Compound; Space group; Method; ε∞
Pb2HgCrO6; P-1; ML-DFT-r2SCAN; 4.91